Formula  Space group  Method  Remark  Highest-frequency Γ mode without LO–TO splitting [cm-1]
Mn4Co3GeBi4W12  P63mc  ML-r²SCAN+rVV10  without LO-TO splitting  327